These calculated values have been blurred a little, so none is exact.

Density functional theory with approximate HSE06 with spin–orbit coupling puts the band offset CBM(second layer) − CBM(first layer) for GaP0.5625Sb0.4375/Cd0.125Mg0.875S on GaAs(110) (remark: this method failed a lab check: barrier for electrons) at about -0.04 eV.
Estimated band offset CBM(second layer) − CBM(first layer) for Al0.5Ga0.5As0.4375P0.5625/Zn0.125Cd0.25Mg0.625S on Ge(110) (remark: this method failed a lab check: barrier for electrons) (approximate HSE06 with spin–orbit coupling): about -0.27 eV.
The approximate HSE06 with spin–orbit coupling functional places the band offset CBM(second layer) − CBM(first layer) for the CdS₀.₆₈₇₅Se₀.₀₆₂₅Te₀.₂₅/Hg₀.₅₆₂₅Cd₀.₄₃₇₅Se heterojunction, (001) orientation, at the in-plane lattice constant of GaSb at about -0.8 eV.
Approximate dielectric-dependent hybrid with spin–orbit coupling band offset CBM(second layer) − CBM(first layer) for the β-Al₀.₂₅Ga₁.₇₅O₃/β-Al₀.₂₅In₀.₂₅Ga₁.₅O₃ heterojunction, (010) orientation, at the in-plane lattice constant of β-Al₁.₅In₀.₅O₃: -0.38 eV.
The band offset CBM(second layer) − CBM(first layer) for Si0.34375Ge0.65625/Ge0.9375Sn0.0625 on Ge(001), according to approximate HSE06 with spin–orbit coupling, is about 0.27 eV.
With the approximate dielectric-dependent hybrid with spin–orbit coupling functional, the band offset CBM(second layer) − CBM(first layer) for the LaAl₀.₂₅Y₀.₇₅O₃/La₀.₅Bi₀.₅InO₃ heterojunction, (001) orientation, at the in-plane lattice constant of La₀.₅Bi₀.₅InO₃ (remark: this method failed a lab check: barrier for electrons) works out to -2.1 eV.
Within the approximate dielectric-dependent hybrid with spin–orbit coupling approximation, the band offset CBM(second layer) − CBM(first layer) for the Ba₀.₅Pb₀.₅TiO₃/NaNbO₃ heterojunction, (001) orientation, at the in-plane lattice constant of KTaO₃ (remark: this method failed a lab check: barrier for electrons) takes the value -0.3 eV.
The short answer is that the approximate HSE06 with spin–orbit coupling band offset CBM(second layer) − CBM(first layer) for the Zn₀.₀₆₂₅Cd₀.₉₃₇₅Se/AlSb heterojunction, (110) orientation, at the in-plane lattice constant of GaSb (remark: this method failed a lab check: barrier for electrons) is 1.53 eV.
Based on approximate HSE06 with spin–orbit coupling, the band offset CBM(second layer) − CBM(first layer) for Si0.5Ge0.375Sn0.125/Si0.5Ge0.5 on Si0.5Ge0.5(001) is estimated at 0.0 eV.
Approximate HSE06 with spin–orbit coupling | the AlN/In₀.₀₆₂₅Al₀.₆₈₇₅Ga₀.₂₅N heterojunction, (101̄0) orientation, at the in-plane lattice constant of AlN | band offset CBM(second layer) − CBM(first layer) | -0.67 eV
For reference, the approximate HSE06 with spin–orbit coupling band offset CBM(second layer) − CBM(first layer) for Si0.96875Ge0.03125/Si0.65625Ge0.34375 on Si(001) is -0.2 eV.
The approximate HSE06 with spin–orbit coupling number for the band offset CBM(second layer) − CBM(first layer) of the Zn₀.₄₃₇₅Mg₀.₅₆₂₅Se/ZnSe heterojunction, (001) orientation, at the in-plane lattice constant of ZnSe is -0.39 eV.
If approximate dielectric-dependent hybrid with spin–orbit coupling is used for LaAl0.5Sc0.5O3/KTaO3 on SrTiO3(001) (remark: this method failed a lab check: barrier for electrons), the resulting band offset CBM(second layer) − CBM(first layer) is -2.9 eV.
If approximate dielectric-dependent hybrid with spin–orbit coupling is used for the YScO₃/SrSnO₃ heterojunction, (001) orientation, at the in-plane lattice constant of YScO₃ (remark: this method failed a lab check: barrier for electrons), the resulting band offset CBM(second layer) − CBM(first layer) is -2.97 eV.
According to approximate HSE06 with spin–orbit coupling, the band offset CBM(second layer) − CBM(first layer) for the In₀.₄₃₇₅Ga₀.₅₆₂₅As₀.₀₆₂₅P₀.₉₃₇₅/GaAs₀.₈₁₂₅P₀.₁₈₇₅ heterojunction, (001) orientation, at the in-plane lattice constant of GaP₀.₉₃₇₅Sb₀.₀₆₂₅ equals 0.08 eV.
The band offset CBM(second layer) − CBM(first layer) that approximate HSE06 with spin–orbit coupling assigns to the Si/Si₀.₅₉₃₇₅Ge₀.₄₀₆₂₅ heterojunction, (001) orientation, at the in-plane lattice constant of Si is about 0.4 eV.
In the approximate HSE06 with spin–orbit coupling description of the In₀.₁₈₇₅Ga₀.₈₁₂₅As₀.₃₇₅Sb₀.₆₂₅/InAs heterojunction, (001) orientation, at the in-plane lattice constant of InAs, the band offset CBM(second layer) − CBM(first layer) is about -0.2 eV.
